| compound | space group | case | method | remark | result |
|---|---|---|---|---|---|
| triclinic CdMoRhO₆ | P-1 | at 300 K | ML-DFT-r2SCAN | - | 50% quantile of the κ_L-weighted phonon frequency distribution 54.6 1/cm |
| triclinic Mg₃AlHP₂O₈ | P-1 | - | ML-r2SCAN+U shifted to the HSE06 gap | - | ideal PCE at 0.5 μm absorber thickness (direct transitions only) 0.1 % |
| orthorhombic strontium thioaluminate | Cccm | - | ML-DFT-r2SCAN | - | dE_g/dP -23 meV/GPa |
| orthorhombic Ba₅Y₃Al₂Pd₂ | Cmcm | - | ML-DFT-r2SCAN | - | electrical resistivity times electron mean free path (ρ·λ) for transport along the best axis 34.6 ×10⁻¹⁶ Ω m² |
| Te₅₉B₁₉Si₁₆Se₆ glass | - | - | ML-r2SCAN+rVV10 | a learned potential made the glass | average number of nearest neighbors per atom 2.9 |
| cubic HfPd₂Zn | Fm-3m | - | ML-DFT-r2SCAN | - | average interband ε₂ between 800 and 2500 nm 31.8 |
| Sr2CuZn7 | P-4m2 | - | ML-DFT-r2SCAN | - | mean sound speed 1.90 km/s |
| R-3 CrBr3(0001) on C2/m Y2Si2O7(010) | - | - | ML-r2SCAN+rVV10 | - | potential step due to the interface dipole 0.15 eV |
| La18In5Ga10Ge3 | I4/mmm | - | ML-DFT-r2SCAN | - | absorption cross section per unit volume of a small sphere in water from 400 to 700 nm 16.7 μm²/μm³ |
| tetragonal Na₂SrOs₂O₇ | I4/mmm | - | ML-DFT-r2SCAN | - | splitting between the top valence band and the next same-spin band 0.005 eV |
| Mg2CoAu5As2 | P4/mbm | neutral Co vacancy | ML-DFT-r2SCAN | - | total magnetic moment change ΔM upon vacancy formation 1.764 μ_B |
| monoclinic Gd₄Ho₄S₃O₉ | C2 | at 300 K | ML-r2SCAN+U | - | heat-capacity-weighted anharmonic linewidth-to-frequency ratio in percent 1.70 |
| Zr3In8Ru4Pt3 | P-6 | - | ML-DFT-r2SCAN | - | lowest plasmon energy 13.3 eV |
| hexagonal AgBiCdF₆ | P-6 | - | ML-DFT-r2SCAN | - | ab-plane hole mass 16.4 m₀ |
| hexagonal ScIrGa | P-62m | - | ML-DFT-r2SCAN | - | solar energy absorption of an opaque layer 42.9 % |
| trigonal Lu₂Ti₁₁S₁₂ | P-3 | - | ML-DFT-r2SCAN | - | E 202 GPa |
| orthorhombic Sn(AsO₄)F | Pnma | - | ML-DFT-r2SCAN | - | reflectance in the transparent region below the gap 0.070 |
| orthorhombic Hf₂MoRu | Pmc2₁ | - | ML-DFT-r2SCAN | - | volume per atom 17.7 Å3/atom |
| trigonal Hf₄CAs₂Rh | P-3m1 | - | ML-DFT-r2SCAN | - | cohesive energy including spin-orbit coupling 6.40 eV per atom |
| orthorhombic Sr₂AgSn₆ | Amm2 | - | ML-DFT-r2SCAN | - | average interband ε₂ between 800 and 2500 nm 33.9 |
| tetragonal Ba₇SrZn₈Ag₇PdAu₁₆ | I-4m2 | - | ML-DFT-r2SCAN | - | reflectivity for light of wavelength 633 nm 65.8 % |
| tetragonal Y₂FePt₃Zn₄ | P-4m2 | - | ML-DFT-r2SCAN | - | K 118 GPa |
| rhombohedral RbLiGa₂Cl₈ | R-3 | - | ML-r2SCAN+rVV10 | - | effective hole mass for density of states calculations 14.0 m₀ |
| Ra4Hf3TiAs8O32 | P2 | - | ML-DFT-r2SCAN | - | vibrational contribution to the free energy at 298 K 35 meV/atom |
| monoclinic RbHfS₂F | P2₁/m | - | ML-DFT-r2SCAN | - | r²SCAN energy gap without spin-orbit interaction 2.22 eV |
| tetragonal Zn₂AuGeSe₄ | I-4 | - | ML-r2SCAN+rVV10 | - | unscreened Drude plasma energy 1.80 eV |
| In₀.₁₈₇₅Al₀.₆₂₅Ga₀.₁₈₇₅Sb/InAlAs (In content 37.5%) heterostructure on a (001) GaAs₀.₁₂₅Sb₀.₈₇₅ substrate | - | - | ML-HSE06 + spin-orbit coupling | - | predicted bandgap of In₀.₃₇₅Al₀.₆₂₅As 1.21 eV |
| monoclinic RbLiCd₃Se₄ | Cm | - | ML-r2SCAN shifted to the HSE06 gap | - | predicted offset of the absorption onset above the band gap 0.074 eV |
| cubic Sr₆Al₂N | Fm-3m | - | ML-DFT-r2SCAN | - | density of states at the Fermi energy 0.689 per eV per atom |
| orthorhombic Mg₂MnAl₃ | Cmcm | - | ML-DFT-r2SCAN | - | electrical resistivity times electron mean free path (ρ·λ) for transport along the best axis 18.8 ×10⁻¹⁶ Ω m² |
| Bi(0001) on Ta2B(101) (CuAl2 structure) | - | - | ML-r2SCAN+rVV10 | this method failed a lab check | adhesion energy W_ad (capped at twice the metal's surface energy) 0.62 J/m2 |
| orthorhombic Ti₂ZnCo₆Mo₃Rh₃ | Cmcm | - | ML-DFT-r2SCAN | - | hyperbolic bandwidth 0.000 eV |